Surrogate-model predictions

At the ML-estimated HSE06 level, a Sr_Ga substitution paired with interstitial C in β-Ga2O3 (remark: shallow levels aren't counted) shows a thermodynamic charge transition level (+2/+1) from the valence band of 0.38 eV.
At the estimated HSE06 level, Lu on the Si site next to Pt replacing a Si atom in diamond cubic Si shows a binding energy (positive if they attract) (Fermi level at the valence band's top) of 1.1 eV.
According to ML-HSE06, substitutional Fe on the Si sublattice diffusing with a Si vacancy in the +1 charge state in SiC [P63mc] (4H) has a migration energy of 5.35 eV.
According to surrogate HSE06, the first-neighbour pair formed by substitutional Ca on the Hf site and F at a site normally held by O in polar orthorhombic HfO2 (remark: shallow levels aren't counted) has a charge transition level (+1/-1) below the conduction band minimum of 5.09 eV.
At the surrogate HSE06 level, the V_N-V_N pair in hexagonal GaN shows a charge-conserving binding energy for v_N(0) + v_N(+1) → v_N–v_N(+1) of 0.46 eV.
According to ML-HSE06, the Sr-on-Ge substitution adjacent to the P_Ge substitutional defect in rutile GeO2 (remark: shallow levels aren't counted) has a 0/-1 ionization level above the VBM of 1.21 eV.
According to ML-predicted HSE06, Al on Hf's site next to I on O's site in Hf0.5Zr0.5O2 in hafnia's polar orthorhombic form, with Hf and Zr in alternate (001) planes has a binding energy (positive if they attract) (Al_Hf(+1) + I_O(+5) + h⁺ → Al_Hf–I_O(+7)) of 3.16 eV.
According to estimated HSE06, S on Ge's site next to interstitial Cu in diamond-cubic Ge [Fd-3m] has a binding energy for S_Ge(0) + Cu_i(+1) → S_Ge–Cu_i(+1) of 0.79 eV.
At the ML-r2SCAN level, Sb atom at an interstitial site [+3] in Al2O3 [R-3c] (corundum) shows a migration enthalpy of 2.99 eV.
According to estimated HSE06, Sn on Si's site next to a vacancy of O in α-quartz SiO2 [P3221] (remark: shallow levels aren't counted) has a ε(+2/0) above the valence band maximum of 2.13 eV.